| crystal | space group | system | theory | remark | result |
|---|---|---|---|---|---|
| SrCO3 (100) (Pnma)/Al2O3 (11-23) (R-3c) interface | - | - | ML-r²SCAN+rVV10 with HSE06 band edges | - | valence offset (film less substrate) 0.0 eV |
| amorphous Al2O3–SiO2–Ta2O5–B2O3 (24.4 mol% Al2O3, 47.3 mol% SiO2, 18.3 mol% Ta2O5, 9.9 mol% B2O3) | - | - | ML-r²SCAN+rVV10 | a learned potential made the glass | formation energy -3.0 eV/atom |
| Cd3TiNi2 | Fd-3m | - | ML-DFT (r2SCAN) | - | phonon-limited resistivity at 300 K 32 μΩ cm |
| amorphous SiO2–ZrO2–MgO (67 mol% SiO2, 25 mol% ZrO2, 8 mol% MgO) | - | - | ML-r²SCAN with HSE06's shift | a learned potential made the glass; this method failed a lab check | predicted Tauc gap 5.9 eV |
| monolayer SnSe2 on Al(111) | - | - | ML-r²SCAN+rVV10 | - | unrelaxed work of separation 4.9 J/m² |
| Y3ZnAlTe7 | P63 | - | ML-DFT (r2SCAN) | - | predicted band gap 1.5 eV |
| ZrAs2O7 | P21 | - | ML-hybrid DFT (HSE06) | - | predicted band gap 6.1 eV |
| Ca5Ge3SbAs2 | R-3m | - | ML-DFT (r2SCAN) | - | bulk modulus 48 GPa |
| MgTi2N | P-3m1 | - | ML-DFT (r2SCAN) | - | energy of formation -1.0 eV/atom |
| TlPdBr3 | P21/m | - | ML-r²SCAN+U+rVV10 and HSE06 | - | electronic permittivity 5.0 |
| film of Cu (110) (Fm-3m) on Ga2AsP (100) (P-4m2) [zincblende (110)] | - | - | ML-r²SCAN+rVV10 with HSE06 band edges | this method failed a lab check | electron barrier 1.1 eV |
| Au2O(NO4) | Pnnm | - | ML-DFT (r2SCAN) | - | predicted band gap 0.0 eV |
| Sr2Ti3Nb4O18 | P21/c | - | ML-r²SCAN+U | - | energy of formation -3.2 eV/atom |
| AuScTe3(100) surface | Pnma | - | ML-r²SCAN+rVV10 | - | surface energy 0.3 J/m2 |
| monoclinic double perovskite strontium cobalt tungstate(10-1) surface | - | from the bulk band edges | ML-r²SCAN+U | - | ionization energy 5.9 eV |
| La3Al2GaSe9 | P2 | - | ML-DFT (r2SCAN) | - | predicted band gap 2.1 eV |